Formula, Space group, System, Theory, Remark, Result
MgHfTa₂O₈, C2/c, -, ML-HSE06 hybrid DFT, -, static εr 18.2
KTa0.25Nb0.75O3/SrSnO3 on KTaO3(001), -, -, an ML model of a dielectric-dependent hybrid with spin–orbit coupling, this method failed a lab check, barrier height for electrons going from the first layer to the second layer 0.87 eV
SrO(100) (Fm3̄m)/Co₂MoAl(100) (Fm3̄m), -, -, ML-r2SCAN+rVV10, this method failed a lab check, interface separation energy 1.50 J/m2
NiSi₂(111)/single-layer PtSe₂ junction, -, -, ML-r2SCAN+rVV10, -, unrelaxed interfacial cleavage energy 0.72 J/m2
Na₂S(111) (Fm3̄m)/ZrTe₃(001) (P2₁/m), -, -, ML-r2SCAN+rVV10, this method failed a lab check, interface separation energy 0.29 J/m2
RuP₂(010) (Pnnm)/GaSb(100) (F4̄3m) junction, -, -, ML-r2SCAN+rVV10 with HSE06 band edges, -, barrier height for holes going from the film to the substrate -0.98 eV
Ga4Si3, C2/m, -, ML-r2SCAN meta-GGA, -, E_f 0.10 eV per atom
Ag(111) on MgF2(110) (rutile structure), -, -, ML-r2SCAN+rVV10, this method failed a lab check, work of interfacial separation per unit area 0.49 J/m2
Ti(112̄0)/single-layer MoS₂ junction, -, -, ML-r2SCAN+rVV10 with HSE06 band edges, this method failed a lab check, n-type Schottky barrier 1.14 eV
Sr₂SiO₄, P2₁/c, -, ML-G0W0 with spin-orbit coupling, -, estimated bandgap 7.50 eV
Ga₄TeSe₃, P3m1, N_Se center, ML-HSE06 hybrid DFT, further charges may be stable, transition level ε(−1/0) measured from the VBM 0.09 eV
Sr₄Ca₆Hg₅Se₁₅, P2₁2₁2₁, -, ML-HSEsol, without LO-TO splitting, top zone-centre optical mode 265 cm^-1
BAs, F-43m, O on As's site, ML-DD-RSH-CAM, further charges may be stable, transition level ε(−1/0) measured from the VBM 1.38 eV
Ag2CdGeO2S2, C2, "Ag migration by the vacancy mechanism, charge: 1, path: the easiest", ML-r2SCAN on a learned potential's paths, -, diffusion barrier 0.22 eV
C₂₂H₂₇Cl₂NSn, C2, -, ML-r2SCAN+rVV10, without LO-TO splitting, top zone-centre optical mode 3220 cm^-1
"SrTi₀.₇₅Zr₀.₂₅O₃/PbTiO₃ heterojunction, pseudomorphic on LSAT(001)", -, -, an ML model of a dielectric-dependent hybrid with spin–orbit coupling, this method failed a lab check, barrier height for electrons going from the first layer to the second layer -0.12 eV
Mg₃BeTe₄, I4̄2m, Mgᵢ center, ML-HSE06 hybrid DFT, further charges may be stable, transition level ε(0/+1) measured from the VBM 2.52 eV
La₅PdGe₂, Pbam, (010) facet, ML-r2SCAN meta-GGA, -, electron work function 2.65 eV
Hf₃Ni₂Si₃, Cmcm, -, ML-r2SCAN meta-GGA, -, modulus of rigidity 106 GPa
Sc11VW12O48, P2/m, -, ML-HSE06 hybrid DFT, -, high-frequency dielectric constant ε∞ 5.36
YScAg₃PtSe₃, C2/m, (321) facet, ML-DFT (PBEsol), -, electron work function 4.30 eV
Ag₂Co₅AuB₂, P4/mbm, -, ML-r2SCAN meta-GGA, -, Drude plasma frequency 3.32 eV
"Ga₀.₁₂₅In₀.₈₇₅As/GaSb₀.₃₇₅As₀.₆₂₅ heterojunction, pseudomorphic on InP(110)", -, -, ML-HSE06 with spin–orbit coupling, this method failed a lab check, barrier height for electrons going from the first layer to the second layer 0.38 eV
BaMnS₃, C2/c, "Mn vacancy diffusion, ion charge: 1, path: the easiest", ML-HSE06 on a learned potential's paths, -, diffusion barrier 1.22 eV
amorphous Ta71Co20La9 oxide, -, -, ML-r2SCAN+rVV10, a learned potential made the glass, volumetric mass density 7.31 g/cm3
Si₀.₇₂Al₀.₂₂Sr₀.₀₆O₁.₈₃ glass, -, -, an ML model of a learned potential, -, volumetric mass density 2.42 g/cm3
Ag with H in solid solution (850 K), -, -, ML-r2SCAN meta-GGA, -, ΔG_seg at grain boundaries 0.01 eV
wolframite-structured InTaO₄(1̄11) covered by Pb(001), -, -, ML-r2SCAN+rVV10, this method failed a lab check, work of interfacial separation per unit area 0.52 J/m2
CuCr₄C₄, I4/m, (310) facet, ML-r2SCAN meta-GGA, -, surface energy σ 1.70 J/m2
Ca₆Sc₃Zn₂Ga₈Pt₂₇, Cm, -, ML-r2SCAN meta-GGA, -, bulk modulus K 149 GPa
"ZrCo on a Si(001) substrate, with S segregated at the interface", -, -, ML-r2SCAN with HSE06 band edges, this method failed a lab check, n-type Schottky barrier 0.32 eV
chalcopyrite-type ZnSnSb₂, -, V_Sb center, ML-HSE06 hybrid DFT, further charges may be stable, transition level ε(0/+1) measured from the VBM 0.02 eV